Properties predicted by machine learning for materials that may not exist

crystal & symmetry & system & theory & remark & result \\
\hline
Mg$_2$Ir$_4$Ga$_3$ & C2/m & - & ML-r²SCAN & - & interband ε2 (0.5 eV) 43 \\
CsAgPuS$_3$ & Cmcm & - & ML-r2SCAN+rVV10 shifted to the HSE06 gap & - & predicted onset above band gap 0.27 eV \\
Er2MgSe4 & Fd-3m & Pm on Mg's site & ML-HSE06 & further charges may be stable; 4f levels left out & transition level below conduction band (+1/0) 0.0 eV \\
C9H6AuClN3PSe3 & P-1 & - & ML-r2SCAN+rVV10 shifted to the HSE06 gap & - & birefringence at long wavelengths 0.3 \\